Values estimated by a neural network:

Q: What does ML-r²SCAN+rVV10 with HSE06 band edges give for Fm-3m K2O(111) on P63/mmc MoSe2(0001)?
A: The barrier height for holes going from K2O to MoSe2 is 0.38 eV.